ML-r2SCAN+U predicts that CoPdF<sub>6</sub> [P-31c, trigonal] (remark: without LO-TO splitting) has a top optical phonon of 588 cm-1.
ML-r2SCAN meta-GGA predicts that B<sub>3</sub>H<sub>4</sub>C<sub>3</sub>N<sub>2</sub>O<sub>3</sub> [P1, triclinic] (remark: without LO-TO splitting) has a top optical phonon of 3229 cm-1.
ML-r2SCAN meta-GGA gives Sc<sub>3</sub>Ni<sub>4</sub>Ge<sub>4</sub> [Immm, orthorhombic] (remark: without LO-TO splitting) a top optical phonon of 301 cm-1.
ML-r2SCAN meta-GGA gives Mg<sub>3</sub>SO<sub>6</sub> [R-3, rhombohedral] (remark: without LO-TO splitting) a top optical phonon of 924 cm-1.